Machine-learning estimates, not calculations

* monoclinic HfO2, Mn occupying one Hf site adjacent to an extra O atom between lattice sites: ML-estimated HSE06 complex binding energy, Mn_Hf(-1) + O_i(-2) → Mn_Hf–O_i(-3) 0.16 eV
* 4H-SiC (P63mc), F in place of one C atom next to S substituting for C: estimated HSE06 (remark: shallow levels aren't counted) transition level above valence band (+2/+1) 2.04 eV